Estimates, from a fitted model

Each compound, then its ML-estimated elastic constant C11 [GPa]
Sr₂ZnF₆: 124
Sn₁₇Cr₄Si: 102
Ca1.293Ba0.431H2.447Cl: 81
AgH: 83
GaK₃N₂: 66
GaNaSe₂: 58
Zr₀.₅V₀.₅: 134
Si₃Ni₅: 278
EuAl3: 121
V2Co: 286
Mo₃Sb₆.₅₇Te₀.₄₃: 183
Fe₀.₀₅Ni₀.₉₅: 257
Cu₂MnGe [Fm-3m]: 117
NaKCl₂: 44.9
ZnTlF₃: 127
CdTlH₃: 38.4
AgGaNa₆B₂S₈: 44.7
Sc₂ZnO₄: 260
LiN [Fm-3m]: 106
SbSe: 77
Tl₃BF₆: 34.9
Ga₅MnSc: 168
In₃AsSe₃: 53
Nb₀.₅₄Co₀.₄₆: 316
Ga₄TlNb₂Sm: 199
AlSc₃O₆: 345
Mg0.95Mn0.05O2H2: 154
HgH: 41.2
LaO₂₀Eu₂: 56
Ir₀.₂₇Pt₀.₇₃: 383
CuLa: 65
CdTl₂I₄: 22.4